Predictions of a model fitted to DFT for materials that may not exist (not calculations):

crystal  space group  system  method  remark  result
C<sub>8</sub>H<sub>14</sub>O<sub>12</sub>Zn  #2  -  ML-HSE06  -  predicted band gap 3.94 eV
intermetallic WFe<sub>2</sub>Ni<sub>6</sub>  #57  (210) surface  ML-r2SCAN  -  work function 4.93 eV
platinum ditelluride on gallium arsenide (001)  -  -  ML-r2SCAN  -  interface energy 0.65 J/m²
MgTeO<sub>4</sub>  #62  -  ML-HSE06  -  electronic permittivity 3.11
BiCdSe<sub>2</sub>I  #12  -  ML-r²SCAN+rVV10  -  electron effective mass 0.31 electron masses
Mn<sub>4</sub>GeS<sub>8</sub>  #22  (103) surface  ML-r2SCAN  -  ionization energy 5.76 eV
glassy Ta-Si-O (cation ratio Ta:Si = 79:21)  -  -  ML-r²SCAN with HSE06's shift  a learned potential made the glass; this method failed a lab check  predicted Tauc gap 4.82 eV
glassy SiAlON (20.8 at.% Si, 16.3 at.% Al, 56.6 at.% O and 6.3 at.% N)  -  -  ML-r²SCAN+rVV10  a learned potential made the glass  formation energy -2.82 eV/atom
cubic Pd<sub>3</sub>Sn(100)/chalcopyrite CaGeN<sub>2</sub>(001) interface  -  -  ML-r²SCAN+rVV10 with HSE06 band edges  this method failed a lab check  electron barrier 2.72 eV
orthorhombic Ba<sub>2</sub>ZnBi<sub>2</sub>(010) grown on monoclinic bismuth vanadate (010)  -  -  ML-r²SCAN+rVV10 with HSE06 band edges  -  valence offset (film less substrate) 3.13 eV
lutetium iron selenide (LuFe<sub>2</sub>Se<sub>4</sub>)  #6  -  ML-r²SCAN+U  -  electron effective mass 3.6 electron masses
In<sub>0.1875</sub>Al<sub>0.1875</sub>Ga<sub>0.625</sub>Sb/indium antimonide heterojunction (substrate: MgS<sub>0.3125</sub>Te<sub>0.6875</sub>(001))  -  -  ML-HSE06 + spin-orbit coupling  this method failed a lab check  electron barrier from the first layer into the second -0.29 eV
Sb(0001) on RuB2(110) (ruthenium diboride structure)  -  -  ML-r²SCAN+rVV10  this method failed a lab check  work of separation 1.17 J/m²
CsSe3S3  P21/c  -  ML-r²SCAN+rVV10  -  hole mass 2.22 m_e
intermetallic Hf<sub>7</sub>Ti<sub>2</sub>Tl<sub>6</sub>  #165  -  ML-r²SCAN+D4  -  formation energy -0.01 eV per atom
tantalum niobium arsenide (TaNb<sub>2</sub>As)  #82  -  ML-r2SCAN  -  plasma frequency 1.62 eV
zinc fluoride  #152  -  ML-r2SCAN  -  electronic permittivity 2.22
monolayer α-In2Se3 (tetrahedral In down) on Al(110)  -  -  ML-r²SCAN+rVV10 with HSE06 band edges  this method failed a lab check  electron barrier 0.15 eV
Rb3K2TlF6  C2/m  -  ML-r2SCAN  -  hole mass 5.6 m_e
Y2GeO  R-3m  -  ML-r2SCAN  -  bulk modulus 93 GPa
Sc4Cu  Fmmm  -  ML-r2SCAN  -  bulk modulus 62 GPa
largely disordered RhNi in contact with a-HfO<sub>2</sub>, interfacial oxygen 7 nm⁻²  -  -  ML-r2SCAN  a learned potential made the glass  unrelaxed work of separation 2.07 J/m²
TmAlV<sub>6</sub>FeSn<sub>6</sub>  #191  -  ML-OFR2  -  formation energy -0.24 eV per atom
orthorhombic La<sub>3</sub>TaO<sub>7</sub>(001) grown on tetragonal SmSF(001)  -  -  ML-r²SCAN+rVV10 with HSE06 band edges  4f levels left out  valence offset (film less substrate) -0.72 eV